# Output of a DFT surrogate (not simulated directly)

Rb2HgSI2 in Cmc21 by ML-r²SCAN+rVV10 => phonon zero-point energy E_ZP 16.8 meV atom⁻¹